Approximate values from a learned model for known or invented materials (not simulated directly):

ML-r2SCAN gives Sc3Ni2Au in P4/mmm a Drude plasma frequency of 5.81 eV.

ML-r²SCAN+rVV10 gives GdZrSb in I4/mmm a Drude plasma frequency of 3.17 eV.

ML-r²SCAN+rVV10 predicts that Ge₃AsSe₂ in C2/c has a Drude plasma frequency of 4.29 eV.

ML-r2SCAN gives Ti9SnGeC6 in Amm2 a Drude plasma frequency of 3.14 eV.

ML-r2SCAN predicts that In₂PtMg₅ in I4/mmm has a Drude plasma frequency of 6.55 eV.

ML-r2SCAN predicts that SnAuZrGa in Pmmm has a Drude plasma frequency of 5.57 eV.

ML-r2SCAN gives Cu₄YP₂ in P4₂/mnm a Drude plasma frequency of 3.84 eV.

ML-r2SCAN gives Ir₄Si₃ in P3̄m1 a Drude plasma frequency of 6.28 eV.

ML-r2SCAN predicts that BaSnBi2 in Cmcm has a Drude plasma frequency of 3.97 eV.

ML-r2SCAN gives Sn₃InNi₄Ba₂ in P4̄m2 a Drude plasma frequency of 3.76 eV.

ML-r2SCAN gives Mn₇MgCa₁₆Sb₃₂I₂₄ in P4̄m2 a Drude plasma frequency of 1.89 eV.

ML-r2SCAN gives Ni₄As₃Te₅ in R3 a Drude plasma frequency of 3.06 eV.